About these data: all values are estimated by a machine-learned model of the named method and are neither calculated nor measured. Some random noise has been added.

Within estimated r2SCAN meta-GGA, the relaxed separation energy per unit area for CuPd (110) on ZnGa₂O₄ (001) with 5.8 atoms of boron per square nanometre trapped beneath the film (remark: not checked against measurements) comes to 2.1 J/m².
If estimated r²SCAN+rVV10 is used for an interface holding sulfur at a coverage of 1.00 ML between Sn (100) and 4H-type SiC (112̄0) (remark: this method failed its lab check), the resulting relaxed work of separation (cost per unit area of detaching the film, with the impurity on the more favourable face) is about 0.99 J/m².
In estimated r²SCAN+rVV10, the interfacial work of separation (both surfaces relaxed, impurity retained by the one that binds it more strongly) associated with the W (110)/HfC (001) stack with 5.8 atoms of hydrogen per square nanometre between the layers (remark: this method has passed no lab check, and failed one on pairs that react) is 2.70 J/m².
We report the estimated r2SCAN meta-GGA relaxed interfacial work of separation for Ru-terminated RuSi (111) coated with Cu (111), with 6.8 boron atoms per square nanometre at the boundary (remark: not checked against measurements) as 3.0 J/m².
If estimated r²SCAN+rVV10 is used for AgMg (110) in contact with Mg-terminated MgB₂ (0001) across an interface containing 2/3 ML of boron (remark: this method has passed no lab check, and failed one on pairs that react), the resulting work of separation is about 2.1 J/m².
Modelling 4H-type SiC (101̄0) coated with CuAu (101), with 12.9 atoms/nm² of nitrogen at the boundary (remark: this method failed its lab check) with estimated r²SCAN+rVV10, one finds that the interfacial work of separation is 0.7 J/m².
The estimated r²SCAN+rVV10 result for the work of separation (relaxed separated slabs minus the joined interface, per unit area, with the impurity on its preferred side) of Rh (001) on AlF₃ (101̄0) with 12.5 chlorine atoms per square nanometre where the two meet (remark: this method failed a lab check: a work of adhesion's change between two substrates) is 0.36 J/m².
With the estimated r²SCAN+rVV10 functional, the work of separation (relaxed separated slabs minus the joined interface, per unit area, with the impurity on its preferred side) for a film of V (110) on LiTaO₃ (101̄0) with carbon at a dose of 4.3e14 cm^-2 at the interface (remark: this method failed a lab check: a work of adhesion's change between two substrates) works out to 2.04 J/m².
